Surrogate-model predictions

## K-terminated cubic perovskite-structured KMgF3(001)–Ag(001) interface
ML-r²SCAN+rVV10 results
remark: this method failed a lab check: a work of adhesion's change between two substrates
work of interfacial separation per unit area: 0.3 J m⁻²

## P4/mmm MnPd(001) on F-43m LiAlGe(110)
ML-r²SCAN+rVV10 results
remark: this method failed a lab check: work of separation
interface separation energy: 2.55 J m⁻²

## P63/mmc Zr(0001) on F-43m AlSb(111)A
ML-r²SCAN+rVV10 results
remark: this method failed a lab check: work of separation
interface separation energy: 2.44 J m⁻²

## C2/c Cu6Sn5(001) on P21/c Pd7Se2(10-1)
ML-r²SCAN+rVV10 results
interface separation energy: 2.64 J m⁻²

## F-43m AlP(111)A on R-3 SbI3(0001)
ML-r²SCAN+rVV10 results
interface separation energy: 0.61 J m⁻²

## Cu3Au(111) on Sr-ended SrVO3(001) (cubic perovskite structure)
ML-r²SCAN+rVV10 results
remark: this method has passed no lab check, and failed one on pairs that react
work of interfacial separation per unit area: 1.09 J m⁻²

## Fm-3m Co(110) on Fm-3m HgPo(100)
ML-r²SCAN+rVV10 results
interface separation energy: 2.63 J m⁻²

## I41/amd WB(001) on R-3m Bi2Te3(0001)
ML-r²SCAN+rVV10 results
remark: this method failed a lab check: work of separation
interface separation energy: 0.78 J m⁻²

## C2/m MgV2O6(10-1) on F-43m BN(110)
ML-r²SCAN+rVV10 results
interface separation energy: 0.93 J m⁻²

## P4/mbm Nb3B2(100) on Cmcm BaPd(010)
ML-r²SCAN+rVV10 results
interface separation energy: 2.13 J m⁻²

## P-3m1 SrMg2Sb2(0001) on F-43m InSb(111)A
ML-r²SCAN+rVV10 results
interface separation energy: 0.88 J m⁻²

## Fm-3m Au(111) on Im-3m Ta(111)
ML-r²SCAN+rVV10 results
interface separation energy: 4.3 J m⁻²

## Pm-3n V3Sb(111) on P-3m1 Ni2In3(0001)
ML-r²SCAN+rVV10 results
interface separation energy: 2.79 J m⁻²

## Pm-3m ZrRu(100) on Pmn21 Te2SO7(110)
ML-r²SCAN+rVV10 results
remark: this method failed a lab check: work of separation
interface separation energy: 3.25 J m⁻²

## R-3m CdCN2(01-12) on Fm-3m KBr(110)
ML-r²SCAN+rVV10 results
interface separation energy: 0.36 J m⁻²

## Fm-3m Cu(111) on P21/m ZrTe3(001)
ML-r²SCAN+rVV10 results
interface separation energy: 1.23 J m⁻²

## P4/nmm SrTiN2(001) on Pnma NaMgF3(001)
ML-r²SCAN+rVV10 results
interface separation energy: 0.57 J m⁻²

## Pnma Cr3C2(001) on Fm-3m Ag(110)
ML-r²SCAN+rVV10 results
interface separation energy: 2.54 J m⁻²

## I4/mcm Zr2Ni(110) on P-3m1 TiSe2(0001)
ML-r²SCAN+rVV10 results
interface separation energy: 2.44 J m⁻²

## Pm-3m SrTiO3(110) on P-3m1 Ho2O2Se(01-11)
ML-r²SCAN+rVV10 results
interface separation energy: 0.95 J m⁻²

## scheelite-structured PbWO4(101)–Y(0001) interface
ML-r²SCAN+rVV10 results
remark: this method failed a lab check: a work of adhesion's change between two substrates
work of interfacial separation per unit area: 2.09 J m⁻²

## Fm-3m Co2MnGa(110) on P-4m2 InGaSb2(100) [zincblende (110)]
ML-r²SCAN+rVV10 results
remark: this method failed a lab check: work of separation
interface separation energy: 1.76 J m⁻²

## R-3 CaSnO3(01-12) on Pbcm TlF(001)
ML-r²SCAN+rVV10 results
interface separation energy: 1.23 J m⁻²

## fluorite-structured CaF2(111)–La(001) interface
ML-r²SCAN+rVV10 results
remark: this method failed a lab check: a work of adhesion's change between two substrates
work of interfacial separation per unit area: 0.52 J m⁻²

## Pm-3m HfIr3(111) on P-3m1 Sc2C(0001)
ML-r²SCAN+rVV10 results
interface separation energy: 4.28 J m⁻²

## P42/mnm IrO2(101) on I4/mmm Bi2O2Se(112)
ML-r²SCAN+rVV10 results
remark: this method failed a lab check: work of separation
interface separation energy: 0.84 J m⁻²

## Pm-3m VTc(111) on P-6m2 LiPd(10-10)
ML-r²SCAN+rVV10 results
interface separation energy: 3.55 J m⁻²

## Sr(111) on ScB2(10−11) (aluminium diboride structure)
ML-r²SCAN+rVV10 results
remark: this method has passed no lab check, and failed one on pairs that react
work of interfacial separation per unit area: 1.56 J m⁻²

## Pm-3n Nb3Au(111) on P2/c YTaO4(001)
ML-r²SCAN+rVV10 results
remark: this method failed a lab check: work of separation
interface separation energy: 1.89 J m⁻²

## Pm-3m TmTl(100) on Pm-3m TbZn(100)
ML-r²SCAN+rVV10 results
interface separation energy: 3.51 J m⁻²

## Fd-3m YRh2(100) on Im-3m Cs(110)
ML-r²SCAN+rVV10 results
interface separation energy: 1.01 J m⁻²

## Fd-3m YPt2(110) on Cmcm HfSi2(001)
ML-r²SCAN+rVV10 results
interface separation energy: 3.18 J m⁻²